ML-r²SCAN predicts that Ag2GeS2Te (No. 36) has a static dielectric constant of 12.
ML-r2SCAN+U gives a Ba3Cu2Er2O10Pt(001) slab (No. 12) (remark: 4f levels left out) an ionization energy of 4.3 eV.